In₀.₅Al₀.₅As₀.₆₂₅P₀.₃₇₅–In₀.₂₅Al₀.₆₂₅Ga₀.₁₂₅As heterointerface grown on GaAs(110) by ML-HSE06 + spin-orbit coupling (remark: this method failed a lab check) → VBM of In₀.₅Al₀.₅As₀.₆₂₅P₀.₃₇₅ relative to In₀.₂₅Al₀.₆₂₅Ga₀.₁₂₅As -0.07 eV
AlAs0.3125P0.6875/In0.6875Ga0.3125P on AlAs0.75P0.25(001) by ML-HSE06 + spin-orbit coupling (remark: this method failed a lab check) → VBM of AlAs₀.₃₁₂₅P₀.₆₈₇₅ relative to In₀.₆₈₇₅Ga₀.₃₁₂₅P -0.42 eV
GaSb–InAlAs (In content 68.75%) heterointerface grown on InP(001) by ML-HSE06 + spin-orbit coupling (remark: this method failed a lab check) → VBM of GaSb relative to In₀.₆₈₇₅Al₀.₃₁₂₅As 0.98 eV
AlGaAs (Al content 93.75%)–Zn₀.₁₈₇₅Cd₀.₃₁₂₅Mg₀.₅Se heterointerface grown on Zn₀.₂₅Cd₀.₇₅Se(001) by ML-HSE06 + spin-orbit coupling (remark: this method failed a lab check) → VBM of Al₀.₉₃₇₅Ga₀.₀₆₂₅As relative to Zn₀.₁₈₇₅Cd₀.₃₁₂₅Mg₀.₅Se 1.05 eV
InAsP (P content 87.5%)–AlGaAs (Al content 81.25%) heterointerface grown on GaAs(110) by ML-HSE06 + spin-orbit coupling (remark: this method failed a lab check) → VBM of InAs₀.₁₂₅P₀.₈₇₅ relative to Al₀.₈₁₂₅Ga₀.₁₈₇₅As 0.31 eV
In₀.₇₅Al₀.₂₅As₀.₈₇₅Sb₀.₁₂₅–AlSb heterointerface grown on AlSb(001) by ML-HSE06 + spin-orbit coupling (remark: this method failed a lab check) → VBM of In₀.₇₅Al₀.₂₅As₀.₈₇₅Sb₀.₁₂₅ relative to AlSb -0.06 eV
In₀.₇₅Al₀.₁₈₇₅Ga₀.₀₆₂₅As–AlGaSb (Al content 75%) heterointerface grown on InP(001) by ML-HSE06 + spin-orbit coupling (remark: this method failed a lab check) → VBM of In₀.₇₅Al₀.₁₈₇₅Ga₀.₀₆₂₅As relative to Al₀.₇₅Ga₀.₂₅Sb -0.61 eV
AlGaAs (Al content 68.75%)–InGaAs (In content 75%) heterointerface grown on In₀.₄₃₇₅Ga₀.₅₆₂₅As(001) by ML-HSE06 + spin-orbit coupling (remark: this method failed a lab check) → VBM of Al₀.₆₈₇₅Ga₀.₃₁₂₅As relative to In₀.₇₅Ga₀.₂₅As -0.34 eV
Si₀.₅₉₃₇₅Ge₀.₂₈₁₂₅Sn₀.₁₂₅–Sn heterointerface grown on Si₀.₇₈₁₂₅Ge₀.₂₁₈₇₅(001) by ML-HSE06 + spin-orbit coupling (remark: this method failed a lab check) → VBM of Si₀.₅₉₃₇₅Ge₀.₂₈₁₂₅Sn₀.₁₂₅ relative to Sn -0.41 eV
In₀.₂₅Ga₀.₇₅As₀.₃₁₂₅P₀.₆₈₇₅–GaAs heterointerface grown on GaAs(001) by ML-HSE06 + spin-orbit coupling (remark: this method failed a lab check) → VBM of In₀.₂₅Ga₀.₇₅As₀.₃₁₂₅P₀.₆₈₇₅ relative to GaAs -0.26 eV
InAlSb (In content 12.5%)–InAlAs (In content 31.25%) heterointerface grown on InAs(001) by ML-HSE06 + spin-orbit coupling (remark: this method failed a lab check) → VBM of In₀.₁₂₅Al₀.₈₇₅Sb relative to In₀.₃₁₂₅Al₀.₆₈₇₅As 0.47 eV
GaSb/AlAs0.25Sb0.75 on In0.25Al0.75Sb(001) by ML-HSE06 + spin-orbit coupling (remark: this method failed a lab check) → VBM of GaSb relative to AlAs₀.₂₅Sb₀.₇₅ 0.50 eV